Estimates, from a fitted model

For each compound: ML-estimated enthalpy of formation [eV/at.]; ML-estimated thermal conductivity [W/mK]; ML-estimated modulus of rigidity [GPa]
Na₂N₂: -0.09 8.9 19.9
GdIO: -2.96 2.73 23.6
RbEuI₃: -1.82 0.70 6.9
Hf₃Si₃Pt₂: -1.07 10.6 95
Cs₂TaF₇: -3.39 0.90 8.4
Mg(AlF4)2: -3.88 7.6 58
La₈Sc₁₅Al₆: -0.29 7.0 27.4
Fe₂MoS₃O₁₂ (P1̄, No. 2): -1.59 2.60 27.0